ML estimates for materials that may not exist (not first-principles results):

[ML-r2SCAN] B in hcp Co at 750 K: Gibbs free energy of grain boundary segregation = -1.28 eV